a Pb(001)/Sr-terminated orthorhombic perovskite-type SrSnO₃(010) stack was studied in ML-r2SCAN+rVV10 with HSE06 band edges, where its n-SBH equals 0.60 eV.
Within ML-r2SCAN+rVV10 with HSE06 band edges, Zn(0001) on Al-ended LiAlO2(101) (γ-LiAlO2 structure) is found to have an n-SBH of 2.74 eV.
Within ML-r2SCAN+rVV10 with HSE06 band edges, Sb(0001) on SnO2(110) (rutile structure) is found to have an n-SBH of -0.49 eV.
Within ML-r2SCAN+rVV10 with HSE06 band edges, an Ir(111)/In₂O₃(112̄0) (corundum type) stack is found to have an n-SBH of -0.07 eV.
Within ML-r2SCAN+rVV10 with HSE06 band edges, Pt3Sn(111) on La2SiO5(−101) (X1 oxyorthosilicate structure) is found to have an n-SBH of 3.47 eV.
a La(001)/ZrO₂(111) (baddeleyite type) stack was studied in ML-r2SCAN+rVV10 with HSE06 band edges, where its n-SBH equals 0.68 eV.
a CuAu(101)/Sr-terminated orthorhombic perovskite-type SrZrO₃(101) stack was studied in ML-r2SCAN+rVV10 with HSE06 band edges, where its n-SBH equals 2.33 eV.
Within ML-r2SCAN+rVV10 with HSE06 band edges, an Ag(001)/pseudobrookite-type Ta₃N₅(011) stack is found to have an n-SBH of 0.03 eV.
an Y(0001)/Ti-terminated orthorhombic perovskite-type CaTiO₃(010) stack was studied in ML-r2SCAN+rVV10 with HSE06 band edges, where its n-SBH equals 0.10 eV.
Within ML-r2SCAN+rVV10 with HSE06 band edges, Cd(0001) on GeO2(101) (rutile structure) is found to have an n-SBH of 0.37 eV.
Within ML-r2SCAN+rVV10 with HSE06 band edges, a NiAl(110)/orthorhombic perovskite-type CaSnO₃(001) stack is found to have an n-SBH of 0.45 eV.
an AgMg(110)/SiO₂(0001) (quartz type) stack was studied in ML-r2SCAN+rVV10 with HSE06 band edges, where its n-SBH equals 1.82 eV.
a V(110)/orthorhombic perovskite-type YAlO₃(100) stack was studied in ML-r2SCAN+rVV10 with HSE06 band edges, where its n-SBH equals 2.53 eV.
Ni(111) on Y2Si2O7(111) (thortveitite structure) was studied in ML-r2SCAN+rVV10 with HSE06 band edges, where its n-SBH equals 2.54 eV.
a Hf(0001)/zircon-type HfSiO₄(101) stack was studied in ML-r2SCAN+rVV10 with HSE06 band edges, where its n-SBH equals 2.57 eV.
Within ML-r2SCAN+rVV10 with HSE06 band edges, a Mg(0001)/wolframite-type MgWO₄(010) stack is found to have an n-SBH of 0.39 eV.
Within ML-r2SCAN+rVV10 with HSE06 band edges, a Pt(001)/calcite-type MgCO₃(101̄4) stack is found to have an n-SBH of 3.58 eV.
Within ML-r2SCAN+rVV10 with HSE06 band edges, a Ce(001)/B-type pentoxide-type Nb₂O₅(100) stack is found to have an n-SBH of 0.31 eV.
a La(111)/fluorite-type CaF₂(111) stack was studied in ML-r2SCAN+rVV10 with HSE06 band edges, where its n-SBH equals 2.06 eV.
Within ML-r2SCAN+rVV10 with HSE06 band edges, a Ga(010)/fluorite-type PbF₂(110) stack is found to have an n-SBH of 2.18 eV.
Within ML-r2SCAN+rVV10 with HSE06 band edges, Na(110) on TeO2(100) (paratellurite structure) is found to have an n-SBH of 1.29 eV.
Within ML-r2SCAN+rVV10 with HSE06 band edges, a CuZn(110)/orthorhombic perovskite-type CaTiO₃(100) stack is found to have an n-SBH of 0.22 eV.
a Ta(110)/orthorhombic perovskite-type LaInO₃(001) stack was studied in ML-r2SCAN+rVV10 with HSE06 band edges, where its n-SBH equals 0.73 eV.
Within ML-r2SCAN+rVV10 with HSE06 band edges, Ag(111) on MgF2(110) (rutile structure) is found to have an n-SBH of 2.78 eV.